About these data: all values are estimated by a machine-learned model of the named method and are neither calculated nor measured. Some random noise has been added.

Turning to an extra O atom between lattice sites located at the Ge(001)/Mo (bcc) boundary (remark: an idealized interface), the estimated r2SCAN dopant segregation energy (best interface site relative to the semiconductor interior, negative if the interface is preferred) amounts to -1.0 eV.
The estimated r2SCAN result for the solute segregation energy (energy with the dopant at its preferred interface site less that with it in the semiconductor) of interstitial vanadium sitting between the Ir (fcc) film and the SiGe(110) surface (remark: an idealized interface) is -2.0 eV.
The estimated r2SCAN functional places the interface segregation energy (referenced to the dopant inside the semiconductor, negative if the best interface site attracts it) for an extra F atom between lattice sites where Cu meets Si(111) (remark: an idealized interface) at about -0.1 eV.
The binding energy (cost of moving the two defects far apart, all species neutral) that estimated HSE06 assigns to cuprite Cu2O containing a vacancy on the Cu sublattice and the C-on-Cu substitution as nearest neighbours is about 2.1 eV.
In this work, the bulk-to-interface segregation energy for interstitial Zn where Ca meets SiGe(001) (remark: an idealized interface) at the estimated r2SCAN level is about -2.66 eV.
For a single Ge atom replacing Zr and an interstitial Sc atom in adjacent positions in the ZrO2 (P21/c) lattice, we find the estimated HSE06 neutral-pair binding energy (positive when the pair is more stable than its separate neutral parts) to be about 2.3 eV.
For the neutral-interstitial binding energy of the defect in Si (Fd-3m) made by adding an interstitial Ag atom to a vacancy with one Ge on neighbouring lattice sites, estimated HSE06 yields 4.8 eV.
For the Al_i defect with the vanadium-on-Ge substitution as its nearest neighbour in quartz-type GeO2, the estimated HSE06 pair stabilization energy (energy saved by combining two neutral defects into a neutral complex) is 1.1 eV.
